Surrogate-model predictions for materials that may not exist.

Formula & Symmetry & Case & Theory & Remark & Result \\
\hline
rhombohedral AlCuO$_{2}$ & R$\bar{3}$m & Mn$_\text{Cu}$, growth conditions giving the lowest defect formation energy & ML-r²SCAN with HSE06 band edges & further charges may be stable & defect formation energy E^f for a mid-gap Fermi level 2.07 eV \\
orthorhombic TiMg$_{2}$O$_{4}$ & Pnma & Ta$_\text{Ti}$ & an ML model of the study of a defect (r²SCAN, against HSE06's band edges, with one trapped carrier's self-interaction removed) & further charges may be stable & energy of formation of the defect with the Fermi energy at the gap centre, in the growth limit that favours it -0.27 eV \\
orthorhombic Ca$_{3}$B$_{2}$N$_{4}$ & Pnnm & Sc$_\text{Ca}$, growth conditions giving the lowest defect formation energy & ML-r²SCAN with HSE06 band edges & further charges may be stable & defect formation energy E^f for a mid-gap Fermi level 0.04 eV \\
monoclinic ScYO$_{2}$Se & P2$_{1}$/m & H$_\text{i}$, growth conditions giving the lowest defect formation energy & ML-r²SCAN with HSE06 band edges & further charges may be stable & defect formation energy E^f for a mid-gap Fermi level 1.67 eV \\
cubic ZrOSe & P2$_{1}$3 & Mg$_\text{Zr}$, growth conditions giving the lowest defect formation energy & ML-r²SCAN with HSE06 band edges & further charges may be stable & defect formation energy E^f for a mid-gap Fermi level 1.39 eV \\
tetragonal InCu$_{2}$BSe$_{4}$ & I$\bar{4}$ & Mg$_\text{In}$, growth conditions giving the lowest defect formation energy & ML-r²SCAN with HSE06 band edges & further charges may be stable & defect formation energy E^f for a mid-gap Fermi level -0.10 eV \\
trigonal AlScTeO$_{6}$ & P$\bar{3}$1c & Co$_\text{Sc}$, growth conditions giving the lowest defect formation energy & ML-r²SCAN with HSE06 band edges & further charges may be stable & defect formation energy E^f for a mid-gap Fermi level 0.93 eV \\
cubic NF$_{3}$ & F23 & V$_\text{F}$, growth conditions giving the lowest defect formation energy & ML-r²SCAN with HSE06 band edges & further charges may be stable & defect formation energy E^f for a mid-gap Fermi level 1.77 eV \\
orthorhombic Hg$_{2}$CuBS$_{4}$ & Pmn2$_{1}$ & S$_\text{i}$, growth conditions giving the lowest defect formation energy & ML-r²SCAN with HSE06 band edges & further charges may be stable & defect formation energy E^f for a mid-gap Fermi level 1.75 eV \\
monoclinic Cu$_{2}$PbO$_{2}$ & C2/c & Te$_\text{O}$ & an ML model of the study of a defect (r²SCAN, against HSE06's band edges) & further charges may be stable & energy of formation of the defect with the Fermi energy at the gap centre, in the growth limit that favours it 2.37 eV \\
orthorhombic ScAg$_{2}$AsSe$_{4}$ & Imma & V$_\text{Ag}$, growth conditions giving the lowest defect formation energy & ML-r²SCAN+rVV10 with HSE06 band edges & further charges may be stable & defect formation energy E^f for a mid-gap Fermi level -0.51 eV \\
tetragonal Ga$_{3}$CuAs$_{2}$Te$_{2}$ & P$\bar{4}$m2 & I$_\text{Te}$, growth conditions giving the lowest defect formation energy & ML-r²SCAN+rVV10 with HSE06 band edges & further charges may be stable & defect formation energy E^f for a mid-gap Fermi level 1.25 eV \\
orthorhombic Mg$_{3}$SiO & Pnma & C$_\text{O}$, growth conditions giving the lowest defect formation energy & ML-r²SCAN with HSE06 band edges & further charges may be stable & defect formation energy E^f for a mid-gap Fermi level 1.47 eV \\
hexagonal W$_{3}$Bi$_{2}$O$_{12}$ & P6$_{3}$/mcm & Cl$_\text{i}$ & an ML model of the study of a defect (r²SCAN, against HSE06's band edges) & further charges may be stable & energy of formation of the defect with the Fermi energy at the gap centre, in the growth limit that favours it 1.67 eV \\
Sr2CaScBi3 & Cm & Ho on Sc's site & an ML model of the study of a defect (r²SCAN+rVV10, against HSE06's band edges) & further charges may be stable & energy of formation of the defect with the Fermi energy at the gap centre, in the growth limit that favours it 0.18 eV \\
MgH9N & R-3m & Mg vacancy, in the growth that favours it most & ML-r²SCAN with HSE06 band edges & further charges may be stable & defect formation energy E^f for a mid-gap Fermi level 2.90 eV \\